Predictions of a model fitted to DFT for materials that may not exist (not calculations):

Compound; Symmetry; Theory; Result
Cs3Li2MgPSeS; P4/nmm; ML-HSE06 hybrid DFT; estimated VBM–CBM gap 2.18 eV
Tl2PbF6; P-3m1; ML-r2SCAN meta-GGA; ΔHf -2.15 eV/atom